Task: estimate the ML-r2SCAN result for the (10-12) facet of Al<sub>3</sub>NiMg<sub>2</sub> (P6<sub>3</sub>/mmc, #194).
Answer: electron work function 3.9 eV